According to ML-r2SCAN, the Cu(As) alloy at 400 K has a free energy of segregation to grain boundaries of -0.64 eV.
At the ML-r2SCAN level, the (11-21) surface plane of Y<sub>6</sub>CoBi<sub>2</sub> in No. 189 shows a work function of 3.18 eV.